Estimates, from a fitted model

For each compound: ML-estimated forbidden gap [eV]; ML-estimated fusion temperature [K]; ML-estimated Young's modulus E [GPa]; ML-estimated Debye characteristic temperature [K]
La2In0.033Ga0.297SbS5 is 1.86 1410 64 258
Zr0.7Ti0.3O2 is 3.78 2287 227 575
CaH2I1.92Br0.08O7 is 4.11 768 49.0 271
S3Y0.01Sb0.99 is 1.83 688 29.9 210
Ba2P2Zr1.2Ru0.8O11 is 2.23 1729 96 376
As0.97Ge0.03 [No. 166] is 0.81 837 69 267
In0.92Ga0.08Sb is 0.23 797 56 209
Pb0.99Sn0.01Se0.94Te0.06 is 0.19 1297 66 171
ZnSn0.4Si0.6P2 is 1.93 1426 123 413
TlMnCl3 is 4.44 780 35.2 194
Na0.05K1.95S is 2.29 1164 26.2 249
CsSn0.88Ge0.12Br3 [Pm-3m] is 1.84 742 23.6 139
Sr3Zr3B2O12 is 5.13 2195 168 488
LiCdSb is 0.62 966 59 241
SiS5 is 2.79 518 19.6 217
Gd2Se3MoS12 is 1.65 865 33.3 211
BiI0.96Cl0.04O is 1.76 899 49.4 147
ZrSnS4 is 1.78 1245 55 249
GdS2 is 1.95 1835 105 306
In0.3Ga1.7Se3 is 2.31 1206 54 228
Tl5(In2Se5)2 is 1.20 970 36.3 146
Si0.09H0.91 is 10.57 73.1 6.0 207
RbNbV2O8 is 2.48 1331 64 329
Nb2CoS6 is 0.74 1365 72 292
Lu(AlS2)3 is 3.26 1487 74 329
Nb3Al3Si4O20 is 4.56 1794 233 689
Zn0.59Mn2.41O4 is 2.02 1712 156 491
Ba2CdSeO6 is 3.08 1588 142 381
V0.08P1.92O5 is 3.51 897 69 460
AlBa0.75HSiSr0.25 is 0.63 1137 84 369
CsPb0.9Sn0.1I3 is 1.63 783 17.7 108
CaTi2O5 is 3.33 1868 183 602